Crystal  Symmetry  Functional  Result
Tl$_3$LuLa$_2$Te$_6$  C2/m, no. 12  ML-r2SCAN+rVV10  formation energy with spin-orbit coupling -1.23 eV/atom
NF$_3$ (trifluoramine)  Pa$\bar{3}$, no. 205  ML-r²SCAN  hole Frohlich coupling 14.6